Machine-learning estimates, not calculations

formula	space group	case	method	result
4H-SiC	P6₃mc	defect pair of a vanadium substitutional on silicon and a vanadium substitutional on silicon	surrogate HSE	association energy ((vanadium(Si)–vanadium(Si)) (q = +2) from vanadium(Si) (q = +1) + vanadium(Si) (q = +1), positive if bound) -0.3 eV
GaN	-	titanium–molybdenum defect pair (Ti(Ga)–Mo(Ga))	ML-predicted HSE	association energy (Fermi level at the conduction band minimum, positive if bound) 0.41 eV
beta-Ga₂O₃	C2/m	oxygen–vacancy defect pair (Oᵢ–Vac(Ga))	ML-estimated HSE	association energy ((Vac(Ga)–Oᵢ) (q = +1) from Vac(Ga) (q = +1) + Oᵢ (q = 0), positive if bound) 2.24 eV
HfZrO4	Pc	Zn on Hf's site next to interstitial Mn, an ordered alloy	ML-estimated HSE	association energy ((Zn(Hf)–Mnᵢ) (q = +3) from Zn(Hf) (q = -1) + Mnᵢ (q = +4), positive if bound) 2.88 eV
monoclinic HfO₂	-	oxygen–copper defect pair (Oᵢ–Cuᵢ)	ML-HSE	association energy ((Cuᵢ–Oᵢ) (q = -1) from Cuᵢ (q = +1) + Oᵢ (q = -2), positive if bound) 0.92 eV
CdTe	-	chromium–arsenic defect pair (Crᵢ–As(Te))	ML-estimated HSE	association energy (Fermi level in the middle of the gap, positive if bound) 0.6 eV
HfSiO4	I41/amd	F on O's site next to interstitial Ni	ML-HSE	association energy (Fermi level in the middle of the gap, positive if bound) 0.51 eV
AlN	-	silicon–sulfur defect pair (Si(N)–S(N))	surrogate HSE	association energy (Fermi level in the middle of the gap, positive if bound) 0.56 eV
h-BN	-	vacancy–yttrium defect pair (Vac(B)–Y(B))	ML-estimated HSE	association energy ((Y(B)–Vac(B)) (q = 0) from Y(B) (q = 0) + Vac(B) (q = 0), positive if bound) 3.86 eV
zinc-blende SiGe	F-43m	C on Si's site next to S on Si's site, an ordered alloy	ML-predicted HSE	association energy (neutral defects, positive if bound) 0.24 eV
cuprite (Cu₂O)	-	magnesium–carbon defect pair (Mg(Cu)–C(Cu))	surrogate HSE	association energy (neutral defects, positive if bound) 1.28 eV
cubic Y2O3	Ia-3	As on Y's site next to W on Y's site	surrogate HSE	association energy (Fermi level in the middle of the gap, positive if bound) 0.92 eV